# Machine-learning estimates (not simulated directly)

AuMg2Pd9 [P4/mmm] / ML-DFT-r2SCAN / formation enthalpy -0.3 eV per atom
In4Mo2O9 [Pca21] / ML-DFT-r2SCAN / estimated energy gap 0.1 eV
CsLiCrO4 [P21/c] / ML-DFT-r2SCAN / estimated energy gap 3.4 eV
film of TiNi2Ga on GaN(10-10) / ML-r2SCAN with HSE06 band edges (remark: this method failed a lab check) / φ_Bn 0.7 eV
Ba0.5Ca0.5SnO3/BaSnO3, (001) orientation, at the in-plane lattice constant of LaScO3 / an ML model of a dielectric-dependent hybrid + SOC (remark: this method failed a lab check) / CBO (BaSnO3 − Ba0.5Ca0.5SnO3) -0.4 eV
As2C2Ti3V(11-20) surface [P3m1] / ML-DFT-r2SCAN / r2SCAN-calculated oxygen adsorption energy ΔE_O -1.9 eV
AlSiZr2(001) surface [P21/m] / ML-DFT-r2SCAN / workfunction 3.0 eV
Au3C4Rh3Sr6V3 [Cmce] / ML-DFT-r2SCAN / estimated energy gap 0.0 eV